These calculated values have been blurred a little, so none is exact

1. LiTaO3, Pd in interstitial configuration in charge state 0, rhombohedral: approximate r2SCAN (remark: In r2SCAN a form with the displaced host atom further from the guest, or the host further rearranged, lies up to 0.4 eV below the lowest compact form) diffusion barrier (within the (0 0 1) plane) 1.14 eV
2. YOF in R-3m, As interstitial in the -1 charge state, rhombohedral: approximate r2SCAN (remark: The lowest form's or the saddle's largest moves, in the smaller cell and then in HSE06, add up to over 0.8 Å, so HSE06's value is less sure) diffusion barrier (in all three dimensions) 0.94 eV
3. ZnTe in F-43m, tin hopping via vacancies, zinc-blende, on Zn's site, paired with a vacancy of Zn, charge 0: approximate HSE06 long-range migration barrier (in all three dimensions) 1.07 eV
4. InGaAs2 in P-4m2, vacancy-mediated selenium diffusion, ordered zinc-blende, on As's site, paired with a vacancy of As, charge +2: approximate r2SCAN (remark: The guest and the vacancy have formal charges of one sign, so they may repel, and be kept together only by the definition) diffusion barrier (within the (0 0 1) plane) 2.43 eV